{"formula": "BaCoPdIn2", "sg": "P4/nmm", "xc": "ML-DFT-r2SCAN", "bulk modulus −V(∂P/∂V) [GPa]": 58}